Surrogate-model predictions

ML-estimated r²SCAN+rVV10 run on film of CoSi(110) on NdTe(100) finished: work of separation = 1.7 J/m²